Surrogate-model predictions

monoclinic HfO2, N interstitial directly beside a single La atom replacing Hf by estimated HSE06 -> binding energy (positive if they attract) (La_Hf(0) + N_i(+3) → La_Hf–N_i(+3)) 0.79 eV
4H-SiC, C monovacancy as a nearest neighbour of the F_i defect by surrogate HSE06 -> pair binding energy for a Fermi level at the valence band's top 1.88 eV